Estimates, from a fitted model

Each compound, then its ML-estimated bulk modulus [GPa]
Ba2LiScB4O10 (P21/c) 71
PrHC3O6 (Pna2_1, no. 33) 48.0
Ba3CaCrO6 93
K0.88Na0.12MgF3 73
Ir0.4Co0.6O2 215
HfSeO4 72
Ti0.34V0.66 138
EuIr3Ge0.024B0.456 (Pm-3m) 211
Ru0.02H2C1.98O3 10.0
Mn2.97Cu0.03Sn 65
CaZnAs2SeO7 65
Ba2NiBi2Cu2O8 67
Co0.93Zn0.07N 204
ScAl4Si4 84
PbSiSbAsO4 53
V4.75Au0.25Ga3 152
ErTi2S4 88
Ir0.6Re0.4 370
Au0.34Pd0.66Bi2 (P-3m1, no. 164) 65
AgAuS0.02O1.98 77
Ba0.15K0.85Fe2As2 45.3
Ba3Ga1.97Cr0.03Si6O18 91
Ti4Mo0.04W1.96O (Fd-3m, no. 227) 221
TiSiS 140
Zn0.94Fe0.06Se 63
Y0.7Sc0.3N0.99 185
Ir0.94Co0.06O2 295
HfSiNi 182
KF0.95Te0.05 29.7
K9EuSb13Te25 23.5
Na3Zn3As2P 41.0
Ag8Ge0.2Sn0.8Se6 (Pmn21) 45.5